# Properties predicted by machine learning for materials that may not exist (not first-principles results)

[ML-r²SCAN+rVV10 and HSE06] Ho1 Rb1 Se3 Zn1 (space group Cmcm): electronic contribution to the dielectric constant = 4.99
[ML-DFT-r2SCAN] Ag2PbO2 (space group C2/c): r2SCAN high-frequency relative permittivity = 6.76
[ML-DFT-r2SCAN] manganese thiogallate (space group I-42m): r2SCAN high-frequency relative permittivity = 5.55
[ML-DFT-HSE06] Sn1 Te2 Zn1 (space group P61): electronic contribution to the dielectric constant = 11.1
[ML-r²SCANh] Cu1 La1 O2 (space group R-3m): electronic contribution to the dielectric constant = 4.18
[ML-r²SCAN and HSE06] Ca1 Fe2 O3 (space group Cmmm): electronic contribution to the dielectric constant = 4.65
[ML-DFT-r2SCAN] ruthenium disulfide (space group Pa-3): r2SCAN high-frequency relative permittivity = 14.1
[ML-DFT-r2SCAN] ThMg5As2PN7 (space group P-1): electronic contribution to the dielectric constant = 5.50
[ML-DFT-r2SCAN] Mn3 Pt1 S8 (space group R-3c): r2SCAN high-frequency relative permittivity = 14.5
[ML-HSE06, on the structure from r²SCANh] N2 O9 Se6 Te4 (space group P2/c): electronic contribution to the relative permittivity at the HSE06 level = 4.91
[ML-DFT-r2SCAN] Ba1 O3 Pd1 (space group P63/mmc): electronic contribution to the dielectric constant = 6.00
[ML-DFT-r2SCAN] F4 N6 O2 (space group P21/c): r2SCAN high-frequency relative permittivity = 2.27
[ML-DFT-r2SCAN] AgAsF6 (space group P-4m2): electronic contribution to the dielectric constant = 2.14
[ML-DFT-HSE06] C12H21BrO3 (space group P-1): electronic contribution to the dielectric constant = 2.47
[ML-DFT-HSE06] Cs2K3AgTe3 (space group C2): electronic contribution to the dielectric constant = 4.04
[ML-r²SCAN0] Bi1 Li4 Lu3 O8 (space group Pnma): electronic contribution to the dielectric constant = 3.65
[ML-DFT-HSE06] Mg1 S2 Sr1 (space group Pna21): electronic contribution to the dielectric constant = 3.80
[ML-DFT-r2SCAN] Ag5 Ba2 S6 Y1 (space group C2/m): r2SCAN high-frequency relative permittivity = 6.42
[ML-DFT-HSE06] Ni1 O8 W2 Y1 (space group C2/c): electronic contribution to the dielectric constant = 4.86
[ML-HSEsol] ordered Cd0.25Mg0.75Se (space group Pa-3): electronic contribution to the dielectric constant = 4.83
[ML-DFT-HSE06] O8 Sr6 Zr1 (space group Fm-3m): electronic contribution to the dielectric constant = 3.22
[ML-DFT-HSE06] ordered Cs1.5Rb1.5ErTe3 (space group P-1): electronic contribution to the dielectric constant = 3.95
[ML-r²SCAN and HSE06] Ca2 N4 Pu1 Zr1 (space group Pc): electronic contribution to the dielectric constant = 7.35
[ML-DFT-HSE06] Dy1 K1 O2 (space group R-3m): electronic contribution to the dielectric constant = 3.25
[ML-DFT-r2SCAN] Na8 O18 Si6 Sn1 (space group R-3m): electronic contribution to the dielectric constant = 2.55
[ML-HSE06+D3] Mo1 Se4 Tl2 (space group C2): electronic contribution to the dielectric constant = 8.7
[ML-DFT-r2SCAN] ScGa(AlO3)2 (space group R-3): r2SCAN high-frequency relative permittivity = 3.66
[ML-r²SCAN+rVV10 and PBEsol+U] As1 Hf1 La1 O6 (space group C2/c): electronic contribution to the dielectric constant = 3.92
[ML-r²SCAN and r²SCAN+rVV10] Ag5 Sb1 Se7 W1 (space group P-1): electronic contribution to the dielectric constant = 9.4
[ML-HSE06, on the structure from r²SCAN] Ga1 In2 N3 (space group Cm): electronic contribution to the relative permittivity at the HSE06 level = 6.55
[ML-DFT-r2SCAN] Be2 Ga1 Ge1 N5 Si1 (space group P21): r2SCAN high-frequency relative permittivity = 4.72
[ML-DFT-HSE06] Ga1 Li5 N4 Zn2 (space group P63): electronic contribution to the dielectric constant = 5.15